CdAl2O4 (space group Pnma, no. 62) / ML-r²SCAN (remark: without LO-TO splitting) / highest zone-center phonon 780 cm⁻¹
Ba10Be2Zn3Ge5O5 (space group P21/m, no. 11) / ML-r²SCAN+rVV10 (remark: without LO-TO splitting) / highest zone-center phonon 758 cm⁻¹
Mg2TaMoO6 (space group R3, no. 146) / ML-r²SCAN+U (remark: without LO-TO splitting) / highest zone-center phonon 780 cm⁻¹
Ag4ThP10 (space group R3m, no. 160) / ML-r²SCAN (remark: without LO-TO splitting) / highest zone-center phonon 482 cm⁻¹
Sr3PtO6 (space group Cmc21) / ML-r²SCAN (remark: without LO-TO splitting) / highest zone-center phonon 678 cm⁻¹
MnBa2Te4 (space group C2/m, no. 12) / ML-r²SCAN+rVV10 (remark: without LO-TO splitting) / highest zone-center phonon 200 cm⁻¹
MgZn3Te4 (space group P-43m, no. 215) / ML-r²SCAN (remark: without LO-TO splitting) / highest zone-center phonon 267 cm⁻¹
KPSeS2 (space group Immm, no. 71) / ML-r²SCAN+rVV10 (remark: without LO-TO splitting) / highest zone-center phonon 648 cm⁻¹
BaGa2Te4 (space group I-4, no. 82) / ML-r²SCANh (remark: without LO-TO splitting) / highest zone-center phonon 215 cm⁻¹
YPaO4 (space group Fd-3m, no. 227) / ML-r²SCAN (remark: without LO-TO splitting) / highest zone-center phonon 623 cm⁻¹
NiSnBiRhO6 (space group P21/c, no. 14) / ML-r²SCAN+U (remark: without LO-TO splitting) / highest zone-center phonon 649 cm⁻¹
Sc4Mn2PNO12 (space group P21, no. 4) / ML-r²SCAN+U (remark: without LO-TO splitting) / highest zone-center phonon 1028 cm⁻¹
CaGdScO4 (space group P21/m) / ML-HSE (remark: without LO-TO splitting) / highest zone-center phonon 659 cm⁻¹
Pd3In (space group I4/mmm, no. 139) / ML-r²SCAN (remark: without LO-TO splitting) / highest zone-center phonon 197 cm⁻¹
Li12Hf3TiSi2O18 (space group C2/c, no. 15) / ML-r²SCAN+U (remark: without LO-TO splitting) / highest zone-center phonon 918 cm⁻¹
MgCd7SnP18 (space group P1, no. 1) / ML-r²SCAN+rVV10 (remark: without LO-TO splitting) / highest zone-center phonon 473 cm⁻¹
CaMn2SbO4 (space group C2/c, no. 15) / ML-r²SCAN+U (remark: without LO-TO splitting) / highest zone-center phonon 556 cm⁻¹
SrCrO(AsO4) (space group C2/c) / ML-r²SCAN+U (remark: without LO-TO splitting) / highest zone-center phonon 875 cm⁻¹
Hf2Mg3SnO9 (space group Cmmm, no. 65) / ML-r²SCAN (remark: without LO-TO splitting) / highest zone-center phonon 754 cm⁻¹
Rb3Ga(HPO4)(PO4)(OH) (space group C2/m, no. 12) / ML-r²SCAN (remark: without LO-TO splitting) / highest zone-center phonon 3009 cm⁻¹
LiGa4O5(OH)3 (space group R3m) / ML-r²SCAN (remark: without LO-TO splitting) / highest zone-center phonon 2935 cm⁻¹
Fe4Ti2O9 (space group Cc, no. 9) / ML-r²SCAN+U (remark: without LO-TO splitting) / highest zone-center phonon 722 cm⁻¹
Na2Ga3Cu3GeF21 (space group Pm, no. 6) / ML-r²SCAN0 (remark: without LO-TO splitting) / highest zone-center phonon 701 cm⁻¹
C15H20BrNO3 (space group Cc, no. 9) / ML-r²SCAN (remark: without LO-TO splitting) / highest zone-center phonon 3231 cm⁻¹
TbCoBi (space group P4/mbm, no. 127) / ML-r²SCAN (remark: without LO-TO splitting) / highest zone-center phonon 193 cm⁻¹
La3MnGaS7 (space group Cm) / ML-r²SCAN (remark: without LO-TO splitting) / highest zone-center phonon 378 cm⁻¹
HgCd2ZnSe4 (space group I-42m, no. 121) / ML-r²SCAN+rVV10 (remark: without LO-TO splitting) / highest zone-center phonon 208 cm⁻¹
Pt5Hg3 (space group Pbam, no. 55) / ML-r²SCAN (remark: without LO-TO splitting) / highest zone-center phonon 200 cm⁻¹
Li2Zr3Cu2AuAl3 (space group I-4m2, no. 119) / ML-HSEsol (remark: without LO-TO splitting) / highest zone-center phonon 472 cm⁻¹
MgBeSe2 (space group P-4m2, no. 115) / ML-r²SCAN+rVV10 (remark: without LO-TO splitting) / highest zone-center phonon 479 cm⁻¹
SrNb2O6 (space group Pm-3, no. 200) / ML-r²SCAN (remark: without LO-TO splitting) / highest zone-center phonon 859 cm⁻¹
Ag3GeO4 (space group P-1) / ML-r²SCAN+rVV10 (remark: without LO-TO splitting) / highest zone-center phonon 719 cm⁻¹